Machine-learning estimates for possibly hypothetical materials.

## Cs2MnTe3 (space group Cmcm)
ML-r2SCAN+rVV10 results
formation enthalpy: -0.90 eV atom⁻¹